Estimates, from a fitted model

Each compound, then its ML-estimated Debye characteristic temperature [K]
Sc4N2Se2S: 373
CeSb3H8O7: 269
Ta4Pt3S16: 232
Ni0.504Rh1.176Fe1.33As0.99: 294
Ru2SiRh: 380
CsAu2: 119
TmNiSi: 338
Mg2.98Se0.02Sb2: 228
Yb4Rh2C5: 272
PrNiGa3: 313
PrNi2Si0.96Ge1.04: 371
BaOS: 242
RbSe2: 144
Cu2NbAl: 324
BaPtBi2: 163
Ga0.1Cr1.11Te2: 197